Task: estimate the ML-HSE06+SOC result for Ga₀.₈₇₅Al₀.₁₂₅As/In₀.₁₂₅Al₀.₃₇₅Ga₀.₅As₀.₆₂₅Sb₀.₃₇₅ grown on InP(001) (remark: this method failed a lab check).
Answer: electron barrier from the first layer into the second 0.38 eV

Task: estimate the ML-r²SCAN with HSE06 band edges result for S on F's site in Mg2NF (I41/amd) (remark: further charges may be stable).
Answer: transition level above valence band (0/-1) 1.17 eV

Q: What does ML-HSE06 give for the (100) platinum dioxide surface (Pbca) (from the bulk band edges)?
A: The ionization potential is 7.87 eV.

Task: estimate the ML-r2SCAN result for amorphous molybdenum-aluminum (82 at.% Mo and 18 at.% Al) (remark: a learned potential made the glass; the modulus is about 15% above a fully relaxed glass's).
Answer: Young's modulus 172 GPa

Q: What does ML-r²SCAN+rVV10 with HSE06 band edges give for MgWO₄(010) [P2/c] deposited on RbCl(100) [Fm3̄m], coincidence cell 2?
A: The valence offset (film less substrate) is -0.07 eV.

Task: estimate the ML-r2SCAN result for Nb₄VGe₃ (I4/mcm).
Answer: estimated band gap 0.00 eV

Q: What does ML-r2SCAN give for the (011̄2) Hf₅Si₂C₃ surface (R3̄m)?
A: The work function is 3.70 eV.

Q: What does ML-r²SCAN+rVV10 give for a film of RbCl(100) [Fm3̄m] on CuInSe₂(110) [I4̄2d] (remark: this method failed a lab check)?
A: The work of separation is 0.25 J/m².

Task: estimate the ML-r2SCAN result for a Co₃Nb gate on SiO₂ (remark: a learned potential made the glass; this method failed a lab check).
Answer: effective work function 4.14 eV

Task: estimate the ML-r²SCAN+rVV10 result for a film of RhTe(101̄0) [P6₃/mmc] on RbTbSe₂(0001) [R3̄m] (remark: this method failed a lab check).
Answer: work of separation 0.36 J/m²

Q: What does ML-HSE06 give for lanthanum tungsten nitride (P2₁/m)?
A: The electronic permittivity is 6.64.

Task: estimate the ML-HSE06 result for amorphous Ge₄As (remark: a learned potential made the glass).
Answer: estimated gap without tail states 1.52 eV